Surrogate-model predictions (not simulated directly).

* non-crystalline tin hafnium zinc indium oxide (Hf/(Sn+Hf+Zn+In) = 0.27, Zn/(Sn+Hf+Zn+In) = 0.26, In/(Sn+Hf+Zn+In) = 0.1): ML-r2SCAN meta-GGA (remark: a learned potential made the glass) static dielectric constant 16.0
* non-crystalline BiBON (29.9 at.% Bi, 15.4 at.% B, 27.9 at.% O and 26.8 at.% N): ML-r2SCAN meta-GGA (remark: a learned potential made the glass) static dielectric constant 23.2
* cubic CaF2 (110) covered by orthorhombic Pd3S (001): ML-r²SCAN+rVV10 (remark: this method failed a lab check) work of separation 0.70 J/m²
* Al(001) on MgF2(100) (rutile structure): ML-r²SCAN+rVV10 (remark: this method failed a lab check) work of separation 0.19 J/m²
* Al2Mn3Zn [R-3m, rhombohedral]: ML-r2SCAN meta-GGA estimated band gap 0.00 eV
* amorphous Ga37Sn36Zn27 oxide: ML-r2SCAN meta-GGA (remark: a learned potential made the glass) static dielectric constant 13.5
* ordered KTe0.5S1.5 [P-3, trigonal]: ML-r²SCAN+rVV10 electron effective mass 1.41 m_e
* amorphous Si81Mo19 oxide: ML-r²SCAN+rVV10 (remark: a learned potential made the glass) density 2.74 g/cm³